# Output of a DFT surrogate for real and hypothetical materials

Task: estimate the ML-r2SCAN meta-GGA result for a film of Zr₃Cu₄Si₂ on c-BN (110).
Answer: interface energy 3.09 J/m²

Task: estimate the ML-r2SCAN+rVV10 result for TiC (100)/HfS₂ monolayer.
Answer: unrelaxed work of separation 0.53 J/m²

Task: estimate the ML-r2SCAN meta-GGA result for AgPt₉Mg₂ [#123].
Answer: plasma frequency 5.37 eV

Q: What does ML-r2SCAN+rVV10 with HSE06 band edges give for a HfS₂ (0001) (P-3m1)/Ca₂SnO₄ (111) (Pbam) stack?
A: The valence offset (film less substrate) is 0.17 eV.

Task: estimate the ML-r2SCAN meta-GGA result for Cd in Pt at 500 K.
Answer: free energy of segregation to grain boundaries -0.22 eV

Q: What does ML-r2SCAN+rVV10 with HSE06 band edges give for monolayer MoTe2 on Mo(111) (remark: this method failed a lab check)?
A: The electron barrier is 0.63 eV.

Q: What does ML-HSE06 hybrid DFT give for C3H12Li2N6O7S [C2/c]?
A: The predicted band gap is 7.02 eV.

Q: What does ML-r2SCAN+rVV10 with HSE06 band edges give for R-3 BiI3(0001) on F-43m SiC(110)?
A: The valence offset (film less substrate) is -0.45 eV.